Surrogate-model predictions

Formula  Functional  Remark  Work of separation [J/m²]
rhombohedral CaCO₃ (101̄4) covered by orthorhombic PtF₄ (100)  ML-predicted r2SCAN+rVV10  -  1.08
orthorhombic SrZrO₃ (001) covered by orthorhombic Ag₂SiO₃ (010)  ML-predicted r2SCAN+rVV10  -  1.34
zircon-type YPO₄ (100) covered by Sb (0001)  ML-predicted r2SCAN+rVV10  this method failed a lab check: a work of adhesion's change between two substrates  0.33
P6/mmm YGa2(0001) on Cmcm ZrSi(001)  ML-predicted r2SCAN+rVV10  -  2.38